Neural-network predictions for materials that may not exist (not first-principles results).

With ML-DFT-r2SCAN, we obtain for Sc<sub>2</sub>YB<sub>6</sub> in P6/mmm a lowest plasma frequency of 4.61 eV.
With ML-DFT-r2SCAN, we obtain for Sr<sub>9</sub>FeSi<sub>6</sub> in I4/m a lowest plasma frequency of 0.61 eV.